Machine-learning estimates, not calculations

We ran surrogate r2SCAN+rVV10 on a film of orthorhombic Cs2Se3(010) on defect chalcopyrite ZnIn2Se4(100) and found that its work of separation is 0.24 J/m2.

We ran surrogate r2SCAN+rVV10 on a film of hexagonal SrCuAs(10-10) on tetragonal Pr2O2Te(103) and found that its work of separation is 0.94 J/m2.

We ran surrogate r2SCAN+rVV10 on a film of monoclinic ZrTe3(001) on orthorhombic CoAsS(010) (remark: this method failed a lab check: work of separation) and found that its work of separation is 0.43 J/m2.

When P4/mmm FePd(101) on Fm-3m LiBr(100) is calculated with surrogate r2SCAN+rVV10 (remark: this method failed a lab check: work of separation), the work of separation is 0.5 J/m2.